Rough figures, taken from calculations and perturbed at random.

Turning to rhombohedral BaTiO3(11-20) on cubic GaN(110), the approximate r2SCAN+rVV10 with HSE06 band edges CBM of BaTiO3 relative to GaN amounts to about -1.07 eV.
At the approximate r2SCAN+rVV10 with HSE06 band edges level, the CBM of ZnGeN2 relative to HfO2 for orthorhombic ZnGeN2(010) on HfO2(210) [Pca21] is about -1.56 eV.
Note on rhombohedral AlF3(10-14) on orthorhombic BaTiO3(010): CBM of AlF3 relative to BaTiO3 with approximate r2SCAN+rVV10 with HSE06 band edges is 3.0 eV.
The approximate r2SCAN+rVV10 with HSE06 band edges prediction for the CBM of Cu2CdGeTe4 relative to ZnTe of tetragonal Cu2CdGeTe4(001) on cubic ZnTe(100) is about -1.79 eV.
With the approximate r2SCAN+rVV10 with HSE06 band edges functional, the CBM of ScPtSb relative to SnO2 for cubic ScPtSb(110) on tetragonal SnO2(110) works out to 1.5 eV.
The table lists the approximate r2SCAN+rVV10 with HSE06 band edges CBM of SiO2 relative to BaTe3 for SiO2(110) [I-42d] on tetragonal BaTe3(001) as 2.8 eV.
Approximate r2SCAN+rVV10 with HSE06 band edges puts the CBM of Sr3P2O8 relative to BeAl2O4 for rhombohedral Sr3P2O8(0001) on orthorhombic BeAl2O4(100) at -0.57 eV.
Note that the approximate r2SCAN+rVV10 with HSE06 band edges CBM of ZrSe2 relative to CsHgF3 for P-3m1 ZrSe2(0001) on Pm-3m CsHgF3(100) is about -1.46 eV.
For a system consisting of tetragonal PtS(100) on hexagonal CaAgAs(0001), the approximate r2SCAN+rVV10 with HSE06 band edges CBM of PtS relative to CaAgAs is 1.03 eV.
Approximate r2SCAN+rVV10 with HSE06 band edges puts the CBM of CdSiAs2 relative to NaYS2 for I-42d CdSiAs2(110) on R-3m NaYS2(0001) at about -1.8 eV.
Checked the approximate r2SCAN+rVV10 with HSE06 band edges CBM of CdSe relative to Ca2ZnN2 for hexagonal CdSe(11-20) on tetragonal Ca2ZnN2(001) and got about -0.99 eV.
